Estimated by a model fitted to DFT

Q: What does ML-r2SCAN+rVV10 give for P-3m1 HfTe2(0001) covered by Pm-3m LaB6(111)?
A: The ideal work of separation is 0.52 J/m2.

Q: What does ML-r2SCAN+rVV10 give for P-3m1 SiTe2(0001) covered by R-3m Y2C(0001)?
A: The ideal work of separation is 3.03 J/m2.

Q: What does ML-r2SCAN+rVV10 give for P63/mmc AuSn(0001) on Im-3m Mo(110)?
A: The ideal work of separation is 3.25 J/m2.

Task: estimate the ML-r2SCAN+rVV10 result for Pmmn RuB2(100) covered by Cmcm ScGe(010).
Answer: ideal work of separation 2.63 J/m2

Task: estimate the ML-r2SCAN+rVV10 result for Fm-3m LaS(100) covered by Pnma MoGe2(100).
Answer: ideal work of separation 1.9 J/m2

Task: estimate the ML-r2SCAN+rVV10 result for P-3m1 SnS2(0001) covered by F-43m GaN(100).
Answer: ideal work of separation 0.61 J/m2

Q: What does ML-r2SCAN+rVV10 give for P-3m1 Ba3MgNb2O9(01-11) covered by I4/mmm Ba4Sb2O(001)?
A: The ideal work of separation is 0.97 J/m2.

Task: estimate the ML-r2SCAN+rVV10 result for Cmc21 Bi2GeO5(100) covered by Fm-3m Al(110) (remark: this method failed a lab check: work of separation).
Answer: ideal work of separation 2.39 J/m2